Machine-learning estimates, not calculations

When Na₄OI₂ (001) (I4/mmm) with a HfSe₂ (0001) (P3̄m1) overlayer is calculated with surrogate r2SCAN+rVV10, the work of interfacial separation is 0.21 J/m².

We ran surrogate r2SCAN+rVV10 on SrY₂O₄ (001) (Pnma) with a Ni₃B (001) (Pnma) overlayer (remark: this method failed a lab check: work of separation) and found that its work of interfacial separation is 1.94 J/m².

We ran surrogate r2SCAN+rVV10 on Cmcm YGe(010) on F-43m SiGe(110) (remark: this method failed a lab check: work of separation) and found that its work of interfacial separation is 2.07 J/m².

We ran surrogate r2SCAN+rVV10 on Os (0001) deposited on Al-terminated Nb₂AlC (0001) (remark: this method has passed no lab check, and failed one on pairs that react) and found that its work of separation (WoS) is 4.75 J/m².

When Ta₂GaC (0001) (P6₃/mmc) with an AuSn (101̄0) (P6₃/mmc) overlayer is calculated with surrogate r2SCAN+rVV10, the work of interfacial separation is 3.18 J/m².

When La (111) deposited on MoO₂ (1̄01) is calculated with surrogate r2SCAN+rVV10 (remark: this method has passed no lab check, and failed one on pairs that react), the work of separation (WoS) is 3.22 J/m².

We ran surrogate r2SCAN+rVV10 on BaCu₂Se₂ (001) (Pnma) with an AlF₃ (0001) (R3̄c) overlayer and found that its work of interfacial separation is 0.98 J/m².

When P-62m Pd2Ge(10-10) on Pn-3m SiC2N4(100) is calculated with surrogate r2SCAN+rVV10 (remark: this method failed a lab check: work of separation), the work of interfacial separation is 1.43 J/m².

We ran surrogate r2SCAN+rVV10 on Bi₂Se₃ (0001) (R3̄m) with an YbSi₂ (101̄1) (P6/mmm) overlayer (remark: this method failed a lab check: work of separation) and found that its work of interfacial separation is 0.54 J/m².

When P63/mmc PtSn(10-11) on P6/mmm YSi2(10-10) is calculated with surrogate r2SCAN+rVV10, the work of interfacial separation is 2.67 J/m².

We ran surrogate r2SCAN+rVV10 on Pm-3m Ca3SnO(100) on I4/mmm Sr4P2O(001) and found that its work of interfacial separation is 0.83 J/m².

When Fm-3m YSe(100) on P63/mmc Ru(0001) is calculated with surrogate r2SCAN+rVV10, the work of interfacial separation is 2.24 J/m².

We ran surrogate r2SCAN+rVV10 on Sc₂S₃ (001) (Fddd) with a PbSe (110) (Fm3̄m) overlayer and found that its work of interfacial separation is 0.7 J/m².

We ran surrogate r2SCAN+rVV10 on TiSe₂ (0001) (P3̄m1) with a TbHg (111) (Pm3̄m) overlayer and found that its work of interfacial separation is 1.93 J/m².

When B₆P (0001) (R3̄m) with a TiSe₂ (0001) (P3̄m1) overlayer is calculated with surrogate r2SCAN+rVV10 (remark: this method failed a lab check: work of separation), the work of interfacial separation is 1.36 J/m².

We ran surrogate r2SCAN+rVV10 on Sb(0001) on NbC(001) (rock salt structure) (remark: this method has passed no lab check, and failed one on pairs that react) and found that its work of separation (WoS) is 0.71 J/m².